# Predictions of a model fitted to DFT for real and hypothetical materials (not simulated directly)

Calculations on Fr<sub>3</sub>Zn<sub>2</sub>SbO<sub>6</sub> (P-1, No. 2) with ML-r²SCAN yield a mean longitudinal optical phonon energy of 36 meV. Calculations on spinel hafnium(IV) nitride with ML-r²SCAN yield a mean longitudinal optical phonon energy of 75 meV. Calculations on ZnSnAsP (I2<sub>1</sub>2<sub>1</sub>2<sub>1</sub>, No. 24) with ML-r²SCAN yield a mean longitudinal optical phonon energy of 34 meV. With ML-r²SCAN, we obtain for ZnHgGe2Sb2P2 (R3m) a mean longitudinal optical phonon energy of 22 meV.